Within ML-DFT (r2SCAN), Ta3Ti7Ge3 in I-4m2 is found to have a room-temperature resistivity of 165 uOhm cm.
Ta14V15S36 in Cmmm was studied in ML-DFT (r2SCAN), where its room-temperature resistivity equals 165 uOhm cm.
V3Sn in No. 223 was studied in ML-PBEsol+SOC, where its room-temperature resistivity equals 181 uOhm cm.
Ba5Al4ZnRh4 in P63/m was studied in ML-DFT (PBEsol), where its room-temperature resistivity equals 99 uOhm cm.
Within ML-DFT (PBEsol), KMgPd in Pnma is found to have a room-temperature resistivity of 15.7 uOhm cm.
Within ML-DFT (PBEsol), NpN in Fm-3m is found to have a room-temperature resistivity of 16.9 uOhm cm.
ordered TaW0.25Mo0.75 in No. 47 was studied in ML-DFT (r2SCAN), where its room-temperature resistivity equals 6.9 uOhm cm.
Within ML-DFT (r2SCAN), W2Co3Ru3 in No. 53 is found to have a room-temperature resistivity of 30.5 uOhm cm.
Mn6AlGe in No. 123 was studied in ML-DFT (PBEsol), where its room-temperature resistivity equals 68 uOhm cm.
Within ML-PBEsol+SOC, Sc2GaC MAX phase is found to have a room-temperature resistivity of 44.5 uOhm cm.
Within ML-DFT (PBEsol), Y2BeSi2 in No. 12 is found to have a room-temperature resistivity of 43.9 uOhm cm.
HfAuSn2 in No. 63 was studied in ML-DFT (r2SCAN), where its room-temperature resistivity equals 41.5 uOhm cm.